# Neural-network predictions for possibly hypothetical materials (not first-principles results)

formula	symmetry	case	method	remark	result
lithium molybdenum aluminum boride (LiMo2Al2B2)	#65	-	ML-r²SCAN	-	Drude plasma frequency 3.73 eV
a-SiO2 covered by crystalline NbTiN2	-	-	ML-r²SCAN	a learned potential made the glass	ideal work of separation with unrelaxed surfaces 0.79 J m-2
1L-BiOI/graphite interface	-	-	ML-r²SCAN+rVV10 with HSE06 band edges	this method failed a lab check	barrier height ΦBn -0.15 eV
PdSn3/BeTe(001) metal-semiconductor junction	-	-	ML-r²SCAN	-	interfacial energy per unit area (γ_int) 0.55 J m-2
F-43m SiC(111)B on R-3m GeSb2Te4(0001)	-	-	ML-r²SCAN+rVV10 with HSE06 band edges	-	VBM of SiC relative to GeSb2Te4 -0.98 eV
bilayer BiC6N6K4O2	-	-	ML-r²SCAN+rVV10	this method failed a lab check	work of separation 0.263 J m-2
P63/mmc Hf(10-11) on P-3m1 Ge2Sb2Te5(0001)	-	-	ML-r²SCAN+rVV10 with HSE06 band edges	this method failed a lab check	barrier height ΦBn 0.06 eV
bilayer NbFeTe3	-	-	ML-r²SCAN+rVV10	this method failed a lab check	work of separation 0.336 J m-2
zircon-type HfSiO4	-	N_O defect	ML-HSE	further charges may be stable	acceptor ionization energy (0/−) 2.57 eV
Bi3SbTe6(11-20) surface	#160	-	ML-r²SCAN+rVV10	-	surface energy per unit area 0.55 J m-2
a-Ge0.19Sb0.2Te0.61	-	-	ML-r²SCAN	a learned potential made the glass	static dielectric constant 40.1
CoGeTe(011) surface	#14	from the bulk band edges	ML-r²SCAN+rVV10	-	E_vac − E_VBM 4.89 eV
In0.6875Ga0.3125As/Al0.3125Ga0.6875Sb on InP(001)	-	-	ML-HSE06+SOC	this method failed a lab check	VBM of In0.6875Ga0.3125As relative to Al0.3125Ga0.6875Sb -0.68 eV
Fm-3m Ag(110) on Cmcm Ta3N5(110)	-	-	ML-r²SCAN+rVV10 with HSE06 band edges	this method failed a lab check	barrier height ΦBn 0.22 eV
PtSn2/Cd2SeTe(001) metal-semiconductor junction	-	-	ML-r²SCAN	-	interfacial energy per unit area (γ_int) 0.65 J m-2
intermetallic Zn5Ga6	#12	-	ML-r²SCAN	-	estimated bandgap energy 0.00 eV